# Output of a DFT surrogate for materials that may not exist (not simulated directly)

With ML-DFT (r2SCAN), we obtain for Li2ZnIn2O5 (No. 15) a bulk modulus B of 125 GPa.
Calculations on Tl2Pb2O7 (No. 227) with ML-DFT (r2SCAN) yield a bulk modulus B of 146 GPa.
With ML-DFT (r2SCAN), we obtain for the (112) surface of Mn6Co5Ni (Immm) a surface energy per unit area of 2.43 J m⁻².
With ML-DFT (r2SCAN), we obtain for Hf3Rh5/c-BN(001) an energy per unit interface area of 3.74 J m⁻².
With ML-DFT (r2SCAN), we obtain for Ge3Se4 (No. 19) an average LTC at 300 K excluding isotope scattering, from r2SCAN Boltzmann transport calculations of 1.12 W/(m·K).
Calculations on C6H4Cl4FePSSe (No. 2) with ML-r²SCAN+rVV10 yield a mh of 14.3 m0.
Calculations on the tetragonal MoO2(100)/AcBr3(10-10) interface with ML-r²SCAN+rVV10 (remark: this method failed a lab check) yield a work of separation per unit area of 0.44 J m⁻².
Calculations on KAgMo3P3O17 (No. 1) with ML-r²SCAN+U+rVV10 yield a predicted VBM–CBM gap of 0.81 eV.
With ML-DFT (r2SCAN), we obtain for Sc4Al2Mo3O18 (No. 2) a bulk modulus B of 160 GPa.
With ML-hybrid DFT (HSE06), we obtain for the (111) surface of SrBi6O4(PO4)4 (Cmmm) (from the bulk band edges) an ionization energy of 6.99 eV.
Calculations on RbPbAsO4 (No. 11) with ML-DFT (r2SCAN) yield a me* of 0.91 m0.
Calculations on Zr3Co/H-terminated diamond(001) with ML-r²SCAN with HSE06 band edges (remark: this method failed a lab check) yield a ΦBn of 4.03 eV.
Calculations on NaLu2F7 (No. 166) with ML-DFT (r2SCAN) yield a mh of 6.3 m0.
With ML-r²SCAN+rVV10 with HSE06 band edges, we obtain for the MgF2(100)/SrS(100) interface a valence-band edge of MgF2 above that of SrS of -5.30 eV.
With an ML model of a dielectric-dependent hybrid + SOC, we obtain for the Pb0.5Ba0.5SnO3/PbTiO3 heterojunction on a (001) SrZrO3 substrate (remark: this method failed a lab check) a valence-band edge of Ba0.5Pb0.5SnO3 above that of PbTiO3 of -1.01 eV.
Calculations on Sc3RuC4/InGaAs2(110) with ML-DFT (r2SCAN) yield an energy per unit interface area of -0.14 J m⁻².